Surrogate-model predictions for materials that may not exist

Rh3Co3Hf2 in Pmmm, #47 was studied in ML-DFT-r2SCAN, where its d ln μ/d ln V of the magnetic moment μ equals 1.10.
Within ML-DFT-r2SCAN, Ta3VCo4Cu3RuPt4 in Cmm2 is found to have a d ln μ/d ln V of the magnetic moment μ of 2.30.